Predictions of a model fitted to DFT

[ML-r2SCAN+rVV10] RbAgMgS2 (rubidium silver magnesium sulfide) in No. 67, neutral vacancy on the Mg sublattice (V_Mg), Mg-rich growth conditions: defect formation energy = 5.04 eV
[ML-r²SCAN] Nb2CH in No. 166, neutral vacancy on the H sublattice (V_H), H-rich growth conditions: defect formation energy = 1.04 eV
[ML-r²SCAN] HfB2 (hafnium boride) in No. 191, neutral vacancy on the Hf sublattice (V_Hf), Hf-rich growth conditions: defect formation energy = 5.30 eV
[ML-r²SCAN] KMg2V4Ge8O24 in No. 10, neutral vacancy on the O sublattice (v_O), O-rich growth conditions: defect formation energy = 3.32 eV
[ML-r²SCAN] ScZr3N3 (scandium zirconium nitride) in No. 221, neutral vacancy on the N sublattice (V_N), N-rich growth conditions: defect formation energy = 3.68 eV
[ML-r²SCAN] intermetallic SrCa6Ag2 in No. 12, neutral vacancy on the Sr sublattice (V_Sr), Sr-rich growth conditions: defect formation energy = 1.21 eV
[ML-r²SCAN] AgZn2GaS4 (silver zinc gallium sulfide) in No. 9, neutral vacancy on the Ag sublattice (V_Ag), Ag-rich growth conditions: defect formation energy = 1.20 eV
[ML-r2SCAN+rVV10] BiSbSe3 in P2/m, neutral Sb vacancy, Sb-rich: defect formation energy = 1.78 eV
[ML-r²SCAN] Zr14N19 (zirconium nitride) in No. 12, neutral vacancy on the N sublattice (V_N), N-rich growth conditions: defect formation energy = -0.30 eV
[ML-r2SCAN+U] Ca2V2O7 in P21/c, neutral Ca vacancy, Ca-rich: defect formation energy = 11.16 eV
[ML-r2SCAN+rVV10] C5H10BrN3O in No. 2, neutral vacancy on the O sublattice (V_O), O-rich growth conditions: defect formation energy = 2.86 eV
[ML-r²SCAN] intermetallic MgAg2Al in No. 225, neutral vacancy on the Al sublattice (V_Al), Al-rich growth conditions: defect formation energy = 0.92 eV